Estimated by a model fitted to DFT

Task: estimate the ML-estimated r²SCAN+rVV10 result for a PtTe(0001)/silver(100) junction.
Answer: work of separation W_sep 1.2 J/m2

Q: What does ML-estimated r²SCAN+rVV10 give for a LaPd3(110)/lanthanum tristannide (110) junction?
A: The work of separation W_sep is 2.6 J/m2.

Q: What does ML-estimated r²SCAN+rVV10 give for I4/mcm V5Si3(100) on P42/mnm MnF2(110) (remark: this method failed a lab check: work of separation)?
A: The work of separation W_sep is 2 J/m2.

Task: estimate the ML-estimated r²SCAN+rVV10 result for a lanthanum monoselenide (100)/lead zirconate (001) junction (remark: this method failed a lab check: work of separation).
Answer: work of separation W_sep 2.1 J/m2

Q: What does ML-estimated r²SCAN+rVV10 give for niobium(110) on platinum silicide (011) (remark: this method has passed no lab check, and failed one on pairs that react)?
A: The work of separation W_sep is 3.6 J/m2.

Task: estimate the ML-estimated r²SCAN+rVV10 result for a Ga2AsP(112) [zincblende (110)]/lead sesquioxide (100) junction.
Answer: work of separation W_sep 1.4 J/m2

Task: estimate the ML-estimated r²SCAN+rVV10 result for Ce(001) on Ta2B(101) (CuAl2 structure) (remark: this method has passed no lab check, and failed one on pairs that react).
Answer: work of separation W_sep 3.4 J/m2

Task: estimate the ML-estimated r²SCAN+rVV10 result for a tungsten carbide (11-20)/arsenic(0001) junction.
Answer: work of separation W_sep 1.8 J/m2

Q: What does ML-estimated r²SCAN+rVV10 give for a BaNb4O6(001)/niobium digermanide (10-10) junction?
A: The work of separation W_sep is 1.7 J/m2.

Q: What does ML-estimated r²SCAN+rVV10 give for Pnma MoGe2(100) on I4/mcm Mo2B(101)?
A: The work of separation W_sep is 3.9 J/m2.

Q: What does ML-estimated r²SCAN+rVV10 give for a Nb2AlC(0001)/copper tantalum selenide (100) junction (remark: this method failed a lab check: work of separation)?
A: The work of separation W_sep is 2.3 J/m2.

Q: What does ML-estimated r²SCAN+rVV10 give for a chrome carbide (100)/Ca3Ti2O7(100) junction (remark: this method failed a lab check: work of separation)?
A: The work of separation W_sep is 1.5 J/m2.